Estimates for ideal, clean interfaces

crystal & theory & work of separation [J/m²] \\
\hline
ZrSi(010) [Cmcm] on top of Nb$_3$Si(100) [P4$_2$/n] & ML-estimated r2SCAN+rVV10 & 3.51 \\
InS(010) [Pnnm] on top of AgScSe$_2$(0001) [P-3m1] & ML-estimated r2SCAN+rVV10 & 0.77 \\